Machine-learning estimates, not calculations

monoclinic hafnium oxide, Ag(Hf)-Cuᵢ pair / ML-predicted HSE06 / complex binding energy (energy released on pairing) for Fermi level at the host's own trapped hole's level: 0.1 eV